Estimates, from a fitted model

ML-estimated lattice constant [Dy(CuN)2 (space group I4/mmm)] = 4.124 Å
Room-temperature ML-estimated unit-cell parameter a of Ta2CO6 (P42/mnm): 4.641 ångströms